Estimates, from a fitted model

# ML-estimated band gap [eV]; ML-estimated average volume per atom [Å³]; ML-estimated modulus of rigidity [GPa]; ML-estimated bulk modulus [GPa]
Ba2PrInSe5 (barium praseodymium indium selenide): 2.23, 30.2, 22.0, 42.9
Cs3Sb1.8Pr0.2Cl9: 2.97, 33.2, 7.1, 13.1
Al0.04Ga0.96N (aluminum gallium nitride): 3.42, 11.47, 116, 201
Bi2SeCl2O11: 4.30, 15.01, 17.3, 40.7
MgTi2(VO5)2 [P21/c]: 2.56, 12.12, 56, 105
Lu0.17Nd0.83VO4 [I41/amd]: 3.60, 14.21, 45.7, 119
In0.6Al0.4As (indium aluminum arsenide): 1.32, 25.5, 33.5, 67
La5Cu6Se0.02S6.98O4: 2.29, 17.49, 41.9, 82
Fe3ErLi4As6O23: 2.45, 12.05, 43.6, 84
Sn2Cs2Br3N3: 2.54, 28.8, 10.4, 19.7
Ge0.93Ti0.07O2: 4.43, 12.07, 54, 97
MgGa0.2Sc1.8Se4: 2.11, 24.5, 22.3, 65
BaNd2Pd0.25Pt0.75O5: 2.54, 14.87, 58, 140
ZnSrSiSe4: 3.21, 26.2, 20.7, 38.3
Ag2Be0.98Zn0.02GeSe4: 2.00, 22.7, 19.5, 57
CaGa4MnO8 (calcium gallium manganese oxide): 3.73, 12.94, 38.1, 118
Tb2Se3: 1.77, 24.7, 34.3, 75
V0.1Mo0.9Se2 (vanadium molybdenum selenide): 1.30, 19.95, 32.7, 46.6
CuGeIrSe4 [Imma]: 0.68, 20.4, 33.0, 82
Zn3Gd2As4S16: 2.32, 23.4, 16.4, 32.0
CsSn0.71Mo1.29O6 (cesium tin molybdenum oxide): 3.75, 19.18, 16.9, 29.6
Pd0.7Pt0.3Se0.87S0.1I0.03: 0.55, 19.31, 25.6, 101
La3CuSi0.4Ge0.6Se7: 1.99, 25.1, 28.4, 59
GeNa2O2.4S1.6Zn: 3.61, 17.04, 22.9, 53